Estimates, from a fitted model

ML-estimated Debye temperature [K]:
KSb₄: 151
GeEuS: 263
FePtSi: 295
RuPtCaO₆: 345
Pr3Rh4Si4: 297
Co₂Ga₉Sr: 320
ScInS3: 268
Sc4Mn6Ge5Te15: 203
Eu₀.₉₉Ce₀.₀₁: 116
V₂Ge₂Ru: 435
Li₀.₂₅Cs₀.₇₅F: 192
LuPIr₂: 247
NiScC₂: 654
BiHf (Cmcm): 197
AuGaTb: 259
Cu₃Ir₄BaO₁₂: 374
Ca₀.₈₅Ba₀.₁₅Cu₁.₈₆P₂: 338
Cr₁.₅Fe₀.₅As: 354
Fe₂La: 223
Sr₂CuTe₀.₉₇W₀.₀₃O₆ (I4/m): 388
Ba₀.₃Sr₀.₇Pb₃: 132
Eu2Pt2Sn: 185
La4MnB15AsO28: 526
Gd1.8Lu0.2Zr2O7: 506